Surrogate-model predictions

When Be replacing a C atom next to a Zr_C substitution in C (Fd-3m) is calculated with ML-HSE06 (remark: shallow levels aren't counted), the ε(+2/+1) − E_V is 0.07 eV.

When lithium in place of one aluminum atom beside a bromine atom occupying a nitrogen site in wurtzite AlN (P63mc) is calculated with estimated HSE06 (remark: shallow levels aren't counted), the thermodynamic charge transition level (0/-2) from the valence band is 5.31 eV.